Neural-network predictions for possibly hypothetical materials.

compound & space group & case & functional & energy required to interchange two atoms on nearby lattice sites [eV] \\
\hline
GaTiGe & P-62m & Ga and Ti on each other's sites, charge: 0 & ML-r2SCAN meta-GGA & 1.65 \\
TiZnGe & P4/nmm & Zn and Ge on each other's sites, charge: 0 & ML-r2SCAN meta-GGA & 0.92 \\
Zr$_{2}$GeSi & P2$_{1}$/m & Ge and Si on each other's sites, charge: 0 & ML-r2SCAN meta-GGA & 0.17 \\
NdCsTe$_{2}$ & P6$_{3}$/mmc & Cs and Nd on each other's sites, charge: 0 & ML-r2SCAN meta-GGA & 2.46 \\